Q: What does ML-r2SCAN, quasi-harmonic to first order give for Pb2Ta2O7 (Fd-3m)?
A: The mean linear thermal expansion at 300 K by r2SCAN is 9.1 10⁻⁶/K.

Q: What does ML-DFT-r2SCAN give for amorphous Si69Na31 oxide (remark: a learned potential made the glass)?
A: The static dielectric constant is 5.26.

Q: What does ML-DFT-r2SCAN give for RbSrAsO3 (P213)?
A: The electronic permittivity is 2.84.

Task: estimate the ML model of a dielectric-dependent hybrid + SOC result for the Ba0.5Pb0.5TiO3–SrHf0.5Sn0.5O3 heterointerface, (001) orientation, at the in-plane lattice constant of SrTiO3 (remark: this method failed a lab check).
Answer: electron barrier from the first layer into the second 2.85 eV

Task: estimate the ML-r2SCAN+rVV10 result for tetragonal BaS3 (101) with a cubic C (110) overlayer (remark: this method failed a lab check).
Answer: work of separation 1.31 J/m²

Q: What does ML-DFT-r2SCAN give for YCo2GaCa (Cmcm)?
A: The estimated band gap is 0.00 eV.

Task: estimate the ML-DFT-r2SCAN result for YAu2Ga2 (P4/nmm).
Answer: phonon-limited resistivity at 300 K 25.1 μΩ cm

Task: estimate the ML-r2SCAN+rVV10 result for CoIn3 (P42/mnm).
Answer: estimated band gap 0.00 eV

Q: What does ML-DFT-r2SCAN give for Li4Mg4Al4Zn3HgS16 (I-4)?
A: The shear modulus is 24.1 GPa.

Task: estimate the ML model of a learned potential result for amorphous Ga13Si7S62Te18.
Answer: density 3.19 g/cm³

Q: What does ML-DFT-r2SCAN give for a-Sc–Na–Ba–O (32.2 at.% Sc, 6.5 at.% Na, 4.8 at.% Ba and 56.4 at.% O) (remark: a learned potential made the glass)?
A: The static dielectric constant is 17.3.

Task: estimate the ML-r2SCAN+rVV10 result for a-Al–Ge–O (37.2 at.% Al, 2.4 at.% Ge and 60.5 at.% O) (remark: a learned potential made the glass).
Answer: density 3.34 g/cm³